intermetallic AuCu<sub>4</sub>Zn<sub>4</sub> (space group I4/mmm)
functional: ML-r2SCAN
interband ε2 (2 eV): 5.87

intermetallic InRu<sub>2</sub> (space group P6<sub>3</sub>/mmc)
functional: ML-r2SCAN
resistivity times mean free path along best axis: 8.6 ×10⁻¹⁶ Ω m²